| compound | theory | remark | static dielectric constant |
|---|---|---|---|
| SiHfTaZrOx glass (Si:Hf:Ta:Zr = 48:37:9:6) | ML-r2SCAN meta-GGA | a learned potential made the glass | 9 |
| amorphous Sn49Al38In13 oxide | ML-r2SCAN meta-GGA | a learned potential made the glass | 13 |